Machine-learning estimates, not calculations

We ran estimated r2SCAN on substitutional Cl on the N sublattice diffusing with a N vacancy with charge +3 in AlN (wurtzite) and found that its energy barrier for diffusion (excluding formation) is 4.44 eV.

When Sb_Si–V_Si pair in NiSi2 (fluorite-type) is calculated with ML-predicted r2SCAN, the migration barrier is 1.74 eV.

When interstitial Re carrying total charge +4 in Hf0.5Zr0.5O2 in hafnia's polar orthorhombic form, with Hf and Zr in alternate (001) planes is calculated with ML-r2SCAN, the migration enthalpy is 2.5 eV.

We ran ML-estimated r2SCAN on Ni_int carrying total charge 0 in SiGe (F-43m) (ordered zinc-blende) and found that its activation energy for migration is 0.51 eV.